Estimated by a model fitted to DFT

[surrogate r²SCAN+rVV10] hexagonal Ru7B3 (10-10)/rhombohedral RbSmO2 (10-14) interface (remark: this method failed a lab check: work of separation): work of separation = 1.7 J/m²
[surrogate r²SCAN+rVV10] cubic Al (100)/cubic Rh (111) interface: work of separation = 5 J/m²